Surrogate-model predictions

tetragonal CuGaS2(103) with an orthorhombic VB(010) overlayer was studied in surrogate r2SCAN+rVV10 (remark: this method failed a lab check: work of separation), where its work of separation W_sep equals 2.64 J/m2.
Within surrogate r2SCAN+rVV10, P213 CoSi(100) on I4/mmm HfH2(112) is found to have a work of separation W_sep of 2.77 J/m2.
Within surrogate r2SCAN+rVV10, trigonal ZrSe2(0001) with a cubic Al(110) overlayer (remark: this method failed a lab check: work of separation) is found to have a work of separation W_sep of 0.68 J/m2.
cubic Ag(110) with an orthorhombic Fe3Al2Si4(010) overlayer was studied in surrogate r2SCAN+rVV10, where its work of separation W_sep equals 2.25 J/m2.
Within surrogate r2SCAN+rVV10, orthorhombic GaO2H(100) with a cubic ScNiBi(110) overlayer is found to have a work of separation W_sep of 0.66 J/m2.
cubic RuTe2(110) with a tetragonal Hf3Ge2(110) overlayer was studied in surrogate r2SCAN+rVV10 (remark: this method failed a lab check: work of separation), where its work of separation W_sep equals 2.97 J/m2.
Within surrogate r2SCAN+rVV10, cubic HfIr3(110) with a cubic LaMg(110) overlayer is found to have a work of separation W_sep of 4.49 J/m2.
P63/mmc AuSn(0001) on P4/nmm WO3(001) was studied in surrogate r2SCAN+rVV10 (remark: this method failed a lab check: work of separation), where its work of separation W_sep equals 0.62 J/m2.
P-3m1 Rb2PtC2(10-10) on R-3c NaNO3(10-14) was studied in surrogate r2SCAN+rVV10, where its work of separation W_sep equals 0.37 J/m2.
Within surrogate r2SCAN+rVV10, P6/mmm ScB2(0001) on P63mc BeO(11-20) (remark: this method failed a lab check: work of separation) is found to have a work of separation W_sep of 1.19 J/m2.
cubic CoAl2O4(100) with an orthorhombic Sr2Ta2O7(010) overlayer was studied in surrogate r2SCAN+rVV10, where its work of separation W_sep equals 1.33 J/m2.
Within surrogate r2SCAN+rVV10, monoclinic ZnSiO3(010) with a trigonal PtSe2(0001) overlayer (remark: this method failed a lab check: work of separation) is found to have a work of separation W_sep of 0.34 J/m2.
Within surrogate r2SCAN+rVV10, cubic MgS(100) with a hexagonal Sr(0001) overlayer (remark: this method failed a lab check: work of separation) is found to have a work of separation W_sep of 0.75 J/m2.
R-3m Sr2NBr(10-14) on R-3c AlF3(11-20) was studied in surrogate r2SCAN+rVV10, where its work of separation W_sep equals 0.67 J/m2.
cubic AgBr(100) with a W(100) (Pm-3n) overlayer was studied in surrogate r2SCAN+rVV10 (remark: this method failed a lab check: work of separation), where its work of separation W_sep equals 2.1 J/m2.
Within surrogate r2SCAN+rVV10, Pm-3m VRh3(111) on P63/mmc MoTe2(0001) (remark: this method failed a lab check: work of separation) is found to have a work of separation W_sep of 1.66 J/m2.
Within surrogate r2SCAN+rVV10, cubic Mg3NF3(100) with a cubic YPt3(110) overlayer (remark: this method failed a lab check: work of separation) is found to have a work of separation W_sep of 1.93 J/m2.
Within surrogate r2SCAN+rVV10, hexagonal Si3N4(10-10) with a rhombohedral SnSb2Te4(0001) overlayer is found to have a work of separation W_sep of 0.72 J/m2.
orthorhombic SrGa2Te4(110) with a tetragonal MgF2(110) overlayer was studied in surrogate r2SCAN+rVV10, where its work of separation W_sep equals 0.57 J/m2.
Within surrogate r2SCAN+rVV10, cubic Th(110) with a hexagonal Zr5Al3C(10-10) overlayer is found to have a work of separation W_sep of 2.4 J/m2.
tetragonal Cu2ZnSiTe4(001) with a cubic InP(100) overlayer was studied in surrogate r2SCAN+rVV10, where its work of separation W_sep equals 1.31 J/m2.
Within surrogate r2SCAN+rVV10, R32 Ni3S2(10-11) on C2 Ni5Ge3(100) is found to have a work of separation W_sep of 2.2 J/m2.
Within surrogate r2SCAN+rVV10, cubic SrTl(100) with a cubic Au(110) overlayer is found to have a work of separation W_sep of 2.68 J/m2.
scheelite-type SrMoO4(112) with a Pt(111) overlayer was studied in surrogate r2SCAN+rVV10 (remark: this method failed a lab check: a work of adhesion's change between two substrates), where its work of separation W_sep equals 0.76 J/m2.